crystal & symmetry & system & theory & remark & result \\
\hline
amorphous Ge17Sb11Te65Se7 & - & - & ML-HSE06 & a learned potential made the glass & estimated E$_{g}$ (without band tails) 1.28 eV \\
AlPd$_{3}$Se$_{4}$ & P4$_{2}$/m, No. 84 & neutral V$_{Se}$, selenium-rich environment & ML-r2SCAN & - & E$_{f}$ 2.85 eV \\
lead titanate/SrZr$_{x}$Hf$_{1-x}$O$_{3}$ (x = 0.5), coherently strained to (001)-oriented KNbO$_{3}$ & - & - & an ML model of a dielectric-dependent hybrid + SOC & this method failed a lab check & conduction band step from PbTiO$_{3}$ to SrZr$_{0.5}$Hf$_{0.5}$O$_{3}$ 2.22 eV \\
NPuSbZn & P6$_{3}$mc, No. 186 & - & ML-r2SCAN & - & estimated energy gap 0.00 eV \\